| crystal | space group | theory | normalized volume derivative of the magnetic moment, (V/M)(dM/dV) |
|---|---|---|---|
| C4H12Cl2CoO6S2 | P21/c | ML-r2SCAN+rVV10 | 0.0 |
| GaCu2Ca2 | C2/c | ML-r²SCAN | 0.5 |
| Ta2Se5V | I4/mmm | ML-r²SCAN | 0.8 |
| Ca2CuF6 | Cmce | ML-r²SCAN | 0.0 |